ML-r2SCAN+rVV10 with HSE06 band edges gives the Pt (001)/fluorite-type CaF2 (110) interface an n-type Schottky barrier of 5.38 eV. ML-r2SCAN+rVV10 with HSE06 band edges gives the W (110)/valentinite-type Sb2O3 (100) interface an n-type Schottky barrier of 1.22 eV. ML-r2SCAN+rVV10 with HSE06 band edges gives the Ir (111)/rutile-type MgF2 (101) interface an n-type Schottky barrier of 4.03 eV. ML-r2SCAN+rVV10 with HSE06 band edges predicts that Sn(100) on CaF2(110) (fluorite structure) has an n-type Schottky barrier of 4.35 eV. ML-r2SCAN+rVV10 with HSE06 band edges predicts that the TiN (001)/ilmenite-type ZnTiO3 (10−14) interface has an n-type Schottky barrier of 0.74 eV. ML-r2SCAN+rVV10 with HSE06 band edges predicts that Rh(001) on BeAl2O4(101) (olivine structure) has an n-type Schottky barrier of 4.92 eV. ML-r2SCAN+rVV10 with HSE06 band edges predicts that the Zr (0001)/K2NiF4-type Sr2TiO4 (001) interface has an n-type Schottky barrier of -0.23 eV. ML-r2SCAN+rVV10 with HSE06 band edges gives the Cu (001)/TiO2 (001) (anatase type) interface an n-type Schottky barrier of 0.16 eV. ML-r2SCAN+rVV10 with HSE06 band edges predicts that the Co (0001)/HfO2 (110) (polar orthorhombic hafnia type) interface has an n-type Schottky barrier of 2.76 eV. ML-r2SCAN+rVV10 with HSE06 band edges predicts that the Mo (110)/wurtzite-type AlN (10−10) interface has an n-type Schottky barrier of 2.79 eV. ML-r2SCAN+rVV10 with HSE06 band edges predicts that CuAu(101) on Al2SiO5(101) (andalusite structure) has an n-type Schottky barrier of 3.15 eV. ML-r2SCAN+rVV10 with HSE06 band edges predicts that Sn(100) on Ta3N5(110) (pseudobrookite structure) has an n-type Schottky barrier of 0.25 eV. ML-r2SCAN+rVV10 with HSE06 band edges predicts that Pd(111) on Ta2O5(110) (B-type pentoxide structure) has an n-type Schottky barrier of 2.46 eV. ML-r2SCAN+rVV10 with HSE06 band edges predicts that the AgMg (110)/fluorite-type ThO2 (111) interface has an n-type Schottky barrier of 1.94 eV. ML-r2SCAN+rVV10 with HSE06 band edges predicts that the Li (110)/β-YF3-type YF3 (001) interface has an n-type Schottky barrier of 2.32 eV. ML-r2SCAN+rVV10 with HSE06 band edges predicts that the CuPd (110)/B-type pentoxide-type Nb2O5 (110) interface has an n-type Schottky barrier of 1.41 eV. ML-r2SCAN+rVV10 with HSE06 band edges predicts that the Cu (001)/orthorhombic perovskite-type LaGaO3 (010) interface has an n-type Schottky barrier of 2.84 eV. ML-r2SCAN+rVV10 with HSE06 band edges gives Ag(111) on Li3PO4(110) (lithiophosphate structure) an n-type Schottky barrier of 4.86 eV. ML-r2SCAN+rVV10 with HSE06 band edges gives the Co (0001)/valentinite-type Sb2O3 (100) interface an n-type Schottky barrier of 1.16 eV. ML-r2SCAN+rVV10 with HSE06 band edges predicts that the CuAu (101)/zircon-type YVO4 (100) interface has an n-type Schottky barrier of 0.49 eV. ML-r2SCAN+rVV10 with HSE06 band edges predicts that Cu3Au(111) on C(001) (diamond structure) has an n-type Schottky barrier of 4.45 eV. ML-r2SCAN+rVV10 with HSE06 band edges predicts that the Rh (111)/β-NaFeO2-type LiGaO2 (100) interface has an n-type Schottky barrier of 2.04 eV. ML-r2SCAN+rVV10 with HSE06 band edges gives the TiAl (101)/rock salt-type LiCl (110) interface an n-type Schottky barrier of 2.96 eV. ML-r2SCAN+rVV10 with HSE06 band edges gives the Bi (0001)/ilmenite-type MgTiO3 (10−14) interface an n-type Schottky barrier of 1.21 eV. ML-r2SCAN+rVV10 with HSE06 band edges gives the Pb (001)/rock salt-type NaCl (001) interface an n-type Schottky barrier of 2.87 eV. ML-r2SCAN+rVV10 with HSE06 band edges predicts that CuPd(110) on C(110) (diamond structure) has an n-type Schottky barrier of 4.09 eV. ML-r2SCAN+rVV10 with HSE06 band edges predicts that Ni(111) on CaTiO3(100) (orthorhombic perovskite structure) has an n-type Schottky barrier of 0.24 eV. ML-r2SCAN+rVV10 with HSE06 band edges predicts that the Cr (110)/Ca-terminated orthorhombic perovskite-type CaSnO3 (010) interface has an n-type Schottky barrier of 0.13 eV. ML-r2SCAN+rVV10 with HSE06 band edges predicts that the K (110)/Ti-terminated tetragonal perovskite-type PbTiO3 (100) interface has an n-type Schottky barrier of 0.15 eV. ML-r2SCAN+rVV10 with HSE06 band edges gives Na(110) on Ti-ended CaTiO3(010) (orthorhombic perovskite structure) an n-type Schottky barrier of -0.12 eV. ML-r2SCAN+rVV10 with HSE06 band edges gives AgMg(110) on PbO(001) (litharge structure) an n-type Schottky barrier of 0.71 eV. ML-r2SCAN+rVV10 with HSE06 band edges gives the Fe (110)/Zr-terminated orthorhombic perovskite-type SrZrO3 (010) interface an n-type Schottky barrier of 1.78 eV.